# Machine-learning estimates for known or invented materials (not simulated directly)

We ran ML-HSEsol on PbBa15Bi8S16 (space group Cm) and found that its predicted E<sub>gap</sub> is 0.76 eV.
When orthorhombic YCsSiS<sub>4</sub> (space group P2<sub>1</sub>2<sub>1</sub>2<sub>1</sub>) is calculated with ML-GW (G₀W₀@r²SCAN), the predicted E<sub>gap</sub> is 4.88 eV.
When Dy24InGa7S6O42 (space group Cmc2_1, #36) is calculated with ML-DD-r²SCANH (remark: 4f levels left out), the predicted E<sub>gap</sub> is 4.60 eV.
We ran ML-HSE06 on monoclinic PbLi<sub>2</sub>SiSe<sub>2</sub>S<sub>2</sub> (space group C2) and found that its predicted E<sub>gap</sub> is 2.54 eV.
When orthorhombic BaB<sub>4</sub>C<sub>2</sub>N<sub>2</sub> (space group Cmce) is calculated with ML-HSE06, the predicted E<sub>gap</sub> is 1.08 eV.
We ran ML-HSE06 on NaCuPdO2 (space group Imma) and found that its predicted E<sub>gap</sub> is 2.03 eV.
When rhombohedral AgLaSe<sub>2</sub>S<sub>8</sub> (space group R-3) is calculated with ML-HSE06, the predicted E<sub>gap</sub> is 2.10 eV.
When monoclinic Pb<sub>6</sub>Ru<sub>2</sub>Ti<sub>3</sub>ZrO<sub>18</sub> (space group Cc) is calculated with ML-HSE06, the predicted E<sub>gap</sub> is 1.61 eV.